Machine-learning estimates, not calculations

ML-predicted r²SCAN+rVV10 predicts that the cubic FeCo (110)/hexagonal Hf5Ge3 (10-11) interface has a work per unit area to separate the interface into two free surfaces of 3.86 J/m2.
ML-predicted r²SCAN+rVV10 gives the rhombohedral GeTe (11-20)/hexagonal MoS2 (0001) interface a work per unit area to separate the interface into two free surfaces of 0.32 J/m2.
ML-predicted r²SCAN+rVV10 predicts that the cubic RuAl (100)/tetragonal GeO2 (100) interface (remark: this method failed a lab check: work of separation) has a work per unit area to separate the interface into two free surfaces of 2.95 J/m2.
ML-predicted r²SCAN+rVV10 predicts that the rhombohedral LaAlO3 (0001)/trigonal SrSb2O6 (11-20) interface has a work per unit area to separate the interface into two free surfaces of 2.18 J/m2.
ML-predicted r²SCAN+rVV10 gives Pn-3m SiC2N4(100) on Fm-3m CaS(100) a work per unit area to separate the interface into two free surfaces of 0.79 J/m2.
ML-predicted r²SCAN+rVV10 gives the body-centered cubic Li (100)/hexagonal NiSb (10-11) interface a work per unit area to separate the interface into two free surfaces of 2.01 J/m2.
ML-predicted r²SCAN+rVV10 gives the hexagonal AlB2 (10-12)/hexagonal Sr (10-10) interface a work per unit area to separate the interface into two free surfaces of 2.11 J/m2.
ML-predicted r²SCAN+rVV10 predicts that the orthorhombic YGe (010)/orthorhombic YF3 (010) interface (remark: this method failed a lab check: work of separation) has a work per unit area to separate the interface into two free surfaces of 0.76 J/m2.
ML-predicted r²SCAN+rVV10 gives the face-centered cubic Au (111)/trigonal SnSe2 (0001) interface (remark: this method failed a lab check: work of separation) a work per unit area to separate the interface into two free surfaces of 0.7 J/m2.
ML-predicted r²SCAN+rVV10 gives the tetragonal Zr3Te (110)/rhombohedral RbLuO2 (0001) interface (remark: this method failed a lab check: work of separation) a work per unit area to separate the interface into two free surfaces of 0.39 J/m2.
ML-predicted r²SCAN+rVV10 gives the B2 NdCd (110)/orthorhombic V2MoO8 (010) interface (remark: this method failed a lab check: work of separation) a work per unit area to separate the interface into two free surfaces of 3.46 J/m2.
ML-predicted r²SCAN+rVV10 predicts that the Mn5Si3-type Ti5Si3 (10-11)/orthorhombic Ba2ZnSb2 (011) interface (remark: this method failed a lab check: work of separation) has a work per unit area to separate the interface into two free surfaces of 1.99 J/m2.